Estimates, from a fitted model

Columns: ML-estimated compression modulus [GPa]; ML-estimated thermal conductivity [W/m·K]; ML-estimated Debye temperature [K]; ML-estimated polycrystalline shear modulus [GPa]; ML-estimated highest phonon frequency [meV]
V0.97Sb1.94P0.06 | 89 3.70 270 43.5 36
PbInTb | 58 14.4 180 28.3 19
Ba6Sc2Se3SO21 | 68 1.40 340 32.7 120
LaBSe3 | 49.1 1.27 220 20.2 91
Sb2.42As1.58 | 43.9 9.4 230 26.4 24
CePd2Se2 [I4/mmm] | 88 2.75 210 29.6 25
Cu5SiB2 | 157 36.1 400 66 78
W3Ho2O12 | 73 2.28 300 36.5 120